Neither calculated nor measured, every value below is a machine-learned model's estimate of what the named method would find. Some random noise has been added.

The entry for the N vacancy and a single Fe atom replacing Al in adjacent positions in the wurtzite AlN lattice records the ML-estimated HSE06 pair binding strength (energy by which the neutral pair lies below its separate neutral constituents) as 1.4 eV.
In ML-estimated r2SCAN, the relaxed separation work associated with the Mg(0001)/B-ended MgB2(0001) (aluminium diboride structure) boundary decorated with C at 0.86 monolayer coverage (remark: not checked against measurements) is about 1.99 J/m2.
System: the Cu(111)/LiF(110) (rock salt structure) junction incorporating O at a dose of 4.5e14 cm^-2 (remark: not checked against measurements); functional: ML-estimated r2SCAN; interfacial work of separation (both surfaces relaxed, impurity retained by the one that binds it more strongly): 0.5 J/m2.
In the ML-estimated HSE06 description of the O interstitial bound to a vacancy decorated with two Zn on adjacent substitutional sites in germanium (remark: all defects neutral), the stepwise interstitial binding energy is 2.5 eV.
With the ML-estimated r2SCAN+rVV10 functional, the relaxed adhesion energy (work per area to split the interface, minimized over which surface keeps the impurity) for the TiN(001)/Si2N2O(110) (sinoite structure) junction incorporating Mn impurities at 1.2e15 cm⁻² (remark: this method failed its lab check) works out to 3.24 J/m2.
When the Sn(100)-on-Ti-ended Mn5Si3-type Ti5Si3(0001) interface carrying S at a dose of 1.3e15 cm^-2 (remark: this method has passed no lab check, and failed one on pairs that react) is treated with ML-estimated r2SCAN+rVV10, the impurity-modified work of separation is about 0.7 J/m².
For the Pb(001)/Ti2N(111) (anti-rutile structure) interface with an amount of B equivalent to 1 ML (remark: not checked against measurements), the work of separation after relaxation expected from ML-estimated r2SCAN is 1.2 J/m².
What does ML-estimated r2SCAN give for the relaxed work of separation (impurity left on the energetically preferred surface) of the Cu(111)/rock salt-type ZrN(110) interface after the addition of 6.8 O atoms per square nanometre (remark: not checked against measurements)? about 0.30 J/m².
With ML-estimated HSE06, the defect-pair binding energy for a pair of adjacent defects in zinc-blende InP comprising an extra Hf atom between lattice sites and interstitial B (remark: all defects neutral) is 1.60 eV.
According to ML-estimated r2SCAN+rVV10, the relaxed film-substrate work of separation for rock salt-type SrO(110) covered first with 12.5 atoms of O per square nanometre and then with Ru(0001) (remark: this method failed a lab check: a work of adhesion's change between two substrates) equals 1.2 J/m2.
The short answer is that the ML-estimated r2SCAN work of separation (relaxed, with the impurity staying on whichever surface gives the lower energy) for a layer of Sn(100) on a substrate of lithium niobate-type LiNbO3(11-20) with a sheet density of 4.9e14 C atoms per cm² sandwiched between them (remark: not checked against measurements) is 0.3 J/m².
The binding energy (drop in energy from two distant neutral defects to one neutral pair) that ML-estimated HSE06 assigns to an interstitial Sc atom and one Br atom in place of a host As atom on neighbouring sites in zinc-blende AlAs is 0.2 eV.
For SiGe, ordered as zinc blende (the real alloy is random) with one vanadium atom in an interstitial position sitting right next to a single Nb interstitial (remark: all defects neutral), we find the ML-estimated HSE06 defect-defect binding energy to be 0.5 eV.
The ML-estimated r2SCAN dopant segregation energy (best interface site relative to the semiconductor interior, negative if the interface is preferred) for the Ni_i defect at the Si(001) face beneath a layer of RhSb (remark: an idealized interface) is -1.68 eV.
In the case of a single Si atom replacing Ge at the interface of HfGe on Ge(110) (remark: an idealized interface), the interfacial segregation energy from ML-estimated r2SCAN is about 0.13 eV.
For the relaxed work of adhesion of a film of Al(111) on B-ended HfB2(0001) (aluminium diboride structure) with F at 6.7 atoms per nm² at the interface (remark: this method has passed no lab check, and failed one on pairs that react), ML-estimated r2SCAN+rVV10 yields 3.1 J/m2.
Going by ML-estimated r2SCAN+rVV10, the relaxed separation work for CuZn(110) in contact with Fe2P-type Pd2Si(10-11) across an interface containing 3.5 C atoms per square nanometre (remark: this method has passed no lab check, and failed one on pairs that react) should be 2.39 J/m2.
